{"formula": "GaZnSbS", "sg": "Pmn2_1, no. 31", "xc": "ML-r2SCAN+rVV10", "rigidity modulus [GPa]": 34.0}
{"formula": "IrSm", "sg": "Cmcm, no. 63", "case": "(1 0 1)-oriented surface", "xc": "ML-r²SCAN", "surface energy γ [J/m²]": 1.24}
{"formula": "ZnxCd1−xS (x = 0.625)/Si1−xGex (x = 0.25) on a (001) In0.4375Ga0.5625As substrate", "xc": "ML-HSE06 + spin-orbit coupling", "remark": "this method failed a lab check", "CBO (Si0.75Ge0.25 − Zn0.625Cd0.375S) [eV]": -0.34}
{"formula": "amorphous Ge oxynitride with 5% N", "xc": "ML-r²SCAN", "remark": "a learned potential made the glass", "predicted energy gap including band tails [eV]": 3.29}
{"formula": "Si31S28Se23Ge18 glass", "xc": "ML-r2SCAN+rVV10", "remark": "a learned potential made the glass", "E-modulus [GPa]": 27.5}
{"formula": "In3Cu12Si2AsPd6", "sg": "P4/mmm", "case": "(112) surface", "xc": "ML-r²SCAN", "surface energy γ [J/m²]": 1.17}
{"formula": "Ir2ThO6", "sg": "Pbcn, no. 60", "case": "(2 1 0)-oriented surface", "xc": "ML-r²SCAN", "surface energy γ [J/m²]": 1.41}
{"formula": "interface between Pd2Si and c-BN(110)", "xc": "ML-r²SCAN", "γ_int [J/m²]": 4.04}
{"formula": "SrZrxHf1−xO3 (x = 0.75)/Ba0.5Sr0.5Zr0.75Sn0.25O3 on a (001) Ba0.5Ca0.5ZrO3 substrate", "xc": "an ML model of a dielectric-dependent hybrid + spin-orbit coupling", "remark": "this method failed a lab check", "VBO (SrZr0.75Hf0.25O3 − Ba0.5Sr0.5Zr0.75Sn0.25O3) [eV]": 0.03}
{"formula": "RuMg7Y3", "sg": "P6_3/mmc, no. 194", "xc": "ML-r²SCAN", "remark": "without LO-TO splitting", "highest-frequency Γ mode without LO–TO splitting [cm^-1]": 314}
{"formula": "ISiAs3", "sg": "P1, no. 1", "xc": "ML-r2SCAN and r2SCAN+rVV10", "ε(0)": 9.4}
{"formula": "Ta4N3", "sg": "Immm, no. 71", "xc": "ML-r²SCAN", "bulk elastic modulus [GPa]": 324}
{"formula": "ZrPbCa2O6", "sg": "R-3, no. 148", "case": "oxygen diffusion via vacancies, ion charge: -2, path: the easiest", "xc": "ML-HSE06 on a learned potential's paths", "diffusion energy barrier [eV]": 0.81}
{"formula": "nickel", "sg": "P6_3/mmc, no. 194", "case": "dilute Se dopant", "xc": "ML-r²SCAN", "impurity solution energy relative to its pure element [eV]": 0.51}
{"formula": "WTcSiGa", "sg": "Pmm2, no. 25", "case": "(0 1 3)-oriented surface", "xc": "ML-r²SCAN", "surface energy γ [J/m²]": 2.10}
{"formula": "Sn3BePt6Ir2", "sg": "P-4m2, no. 115", "case": "(1 1 0)-oriented surface", "xc": "ML-r²SCAN", "surface energy γ [J/m²]": 1.58}
{"formula": "Ce2Sr2O7", "sg": "Imma, no. 74", "case": "strontium hopping between interstitial positions, ion charge: 2, path: the easiest", "xc": "ML-HSE06 on a learned potential's paths", "diffusion energy barrier [eV]": 0.56}
{"formula": "LaO2", "sg": "I4/mmm, no. 139", "xc": "ML-r2SCAN, quasi-harmonic to first order", "αV/3 at 300 K (r2SCAN) [ppm/K]": 12.7}
{"formula": "Pd6LaLiB", "sg": "F-43m, no. 216", "xc": "ML-r²SCAN", "predicted band gap Eg [eV]": 0.00}
{"formula": "Pd3RbPb2Si2", "sg": "C2", "xc": "ML-r²SCAN", "predicted band gap Eg [eV]": 0.00}
{"formula": "Nb2O5-WO3-ZrO2-Ga2O3 glass (molar ratio 31.1:47.3:17.6:4.1)", "xc": "ML-r2SCAN+rVV10", "remark": "a learned potential made the glass", "density (d) [g/cm³]": 4.66}
{"formula": "Be5Te3Se2", "sg": "C2, no. 5", "xc": "ML-HSE", "predicted band gap Eg [eV]": 2.90}
{"formula": "GaAs0.4375Sb0.5625/ZnTe on GaSb(001)", "xc": "ML-HSE06 + spin-orbit coupling", "remark": "this method failed a lab check", "CBO (ZnTe − GaAs0.4375Sb0.5625) [eV]": 1.02}
{"formula": "Cs2CaCe2S6", "sg": "C2/m", "xc": "ML-r2SCAN+rVV10", "hole mass [m0]": 2.88}